Approximate values: calculated results with some random noise added.

For a vacancy on the O sublattice in α-aluminum(III) oxide (R-3c), we find the approximate PBE0 ε(0/1+) − Ev to be 3.86 eV.
For a pair made of a vacancy on the N sublattice and a Si-on-N antisite defect in β-trisilicon tetranitride, approximate r2SCAN gives the ε(2+/3+) − Ev as -0.37 eV.
Turning to Al on La's site next to a vacancy of O in hexagonal La2O3 (P-3m1), the approximate HSE06 ε(1+/2+) − Ev amounts to about 4.0 eV.
Turning to La on Hf's site next to N on O's site in monoclinic HfO2 (P21/c) (remark: La_Hf–N_O(+2) has rearranged away from the named sites; the host may rearrange around La_Hf–N_O(+2); La_Hf–N_O(+1) has rearranged away from the named sites; the host may rearrange around La_Hf–N_O(+1)), the approximate PBE0 ε(1+/2+) − Ev amounts to 1.36 eV.
Entry for a pair made of a vacancy on the Zn sublattice and Zn-site Li in wurtzite zinc monoxide: approximate PBE0 ε(2-/1-) − Ev = about 1.58 eV.
We report the approximate HSE06 ε(0/1+) − Ev for a pair made of a substitutional In dopant and a substitutional Ge dopant in diamond cubic elemental silicon (remark: Ge_Si–In_Si(+1) may not be converged; Ge_Si–In_Si(0) may not be converged; at or just beyond a band edge in HSE06) as 0.0 eV.
The approximate r2SCAN prediction for the ε(3-/2-) − Ev of a pair made of a vacancy on the O sublattice and Hf-site Ba in monoclinic hafnium(IV) oxide (P2_1/c) is about 4.88 eV.
For reference, the approximate PBE0 ε(1+/2+) − Ev for Ge on Zr's site next to La on Zr's site in monoclinic ZrO2 (P21/c) (remark: the host may rearrange around Ge_Zr–La_Zr(+1)) is about 0.7 eV.
For the ε(0/1+) − Ev for a pair made of Ge-site Si and Ge-site Hf in α-quartz germanium(IV) oxide (P3_121), the approximate HSE06 value is -0.2 eV.
For the ε(0/1+) − Ev of a pair made of a substitutional Se dopant and a substitutional Al dopant in diamond cubic elemental silicon (Fd-3m), approximate r2SCAN yields about 0.68 eV.
This section concerns a pair made of Zr-site Ti and O-site F in m-zirconium(IV) oxide, whose ε(0/1+) − Ev in approximate r2SCAN is 3.05 eV.
Approximate r2SCAN ε(1-/0) − Ev for a pair made of a vacancy on the Si sublattice and Ge-site B in zincblende Si0.5Ge0.5 (an ordered alloy): 1.25 eV.
If approximate HSE06 is used for a pair made of the H interstitial and Si-site B in beta-trisilicon tetranitride, the resulting ε(2-/0) − Ev is about 4.10 eV.
If approximate HSE06 is used for a pair made of the H interstitial and a vacancy on the Si sublattice in zincblende Si0.5Ge0.5 (an ordered alloy), the resulting ε(1-/0) − Ev is 0.69 eV.
For the ε(2-/1-) − Ev for a pair made of a vacancy on the N sublattice and Si-site Al in disilicon dinitride oxide (Cmc2_1) (remark: Al_Si–v_N can rearrange into a lower defect), the approximate HSE06 value is about 4.94 eV.
